At the ML-r2SCAN with HSE06 band edges level, Cu incorporated on the Zn sublattice in ZnGa2O4 (Fd-3m) (remark: further charges may be stable) shows an E(0/−) - E_VBM of 3.64 eV.